# Learned estimates of DFT results for materials that may not exist (not calculations)

ML-r²SCAN+rVV10 predicts that amorphous 67.7MgO-25.6HfO₂-2.6La₂O₃-4.1SrO (mol%) (remark: a learned potential made the glass) has a mass density of 5.39 g/cc.
ML-r²SCAN predicts that Mn16Ru47Ge (Cm) has a shear modulus of 137 GPa.
ML-RPBE gives CoHfO₃(110) (Pnma) an E_ads(N) from RPBE of 1.80 eV.
ML-HSE gives Ga3ScO6 (Cmc21) a predicted Eg of 4.65 eV.
ML-HSE06 + spin-orbit coupling gives the Al₀.₈₇₅Ga₀.₁₂₅As₀.₆₂₅Sb₀.₃₇₅/InₓGa₁₋ₓAs (x = 0.875) interface grown on InAs(001) (remark: this method failed a lab check) a conduction-band edge of the second layer above that of the first layer of -1.01 eV.
ML-r²SCAN+rVV10 with HSE06 band edges predicts that a N dopant on a Se site (N_Se) in AgMg₂InSe₄ (Cm) (remark: further charges may be stable) has a (−/0) acceptor level above the valence band of 0.17 eV.
ML-r²SCAN+U predicts that Rb₂BiPuO₆ (Fm3̄m) (remark: without LO-TO splitting) has a maximum zone-center phonon frequency (no LO-TO splitting) of 688 cm⁻¹.
ML-r²SCAN gives Zn₄Zr₄Ge₇O₂₄(CO₄) (P1) a compression modulus of 131 GPa.